Machine-learning estimates, not calculations

formula & symmetry & case & functional & remark & result \\
\hline
polar orthorhombic HfO2 & - & nitrogen in place of one oxygen atom next to a Cu_i interstitial & ML-predicted HSE06 & shallow levels aren't counted & E_C − ε(+6/+5) 5.47 eV \\
4H-SiC & - & Ni_i defect and one I atom in place of a host Si atom on neighbouring sites & ML-estimated HSE06 & shallow levels aren't counted & ε(+3/+2) − E_V 0.85 eV \\
α-Al2O3 & - & Re_Al-V_Al pair in charge state -3 & ML-HSE06 & - & diffusion barrier 2.85 eV \\
α-quartz SiO2 & - & complex of a Re_Si substitution and the Si vacancy & ML-predicted HSE06 & - & complex binding energy for total charge -3 3.44 eV \\
BN & F-43m & selenium replacing a nitrogen atom paired with zirconium substituting for boron & ML-estimated HSE06 & shallow levels aren't counted & 0/-1 ionization level above the VBM 5.73 eV \\
diamond (C) & - & complex of interstitial carbon and an extra, interstitial oxygen atom & ML-HSE06 & - & complex binding energy, C_i(0) + O_i(-2) → C_i–O_i(-2) 2.99 eV \\
α-GaN & - & Ag_Ga-Ge_Ga pair & estimated HSE06 & shallow levels aren't counted & energy of the +1/0 transition above the valence band top 0.5 eV \\
monoclinic ZrO2 & - & germanium in place of one zirconium atom next to a selenium atom occupying an oxygen site & estimated HSE06 & - & binding energy when E_F lies at the conduction band's bottom 0.65 eV \\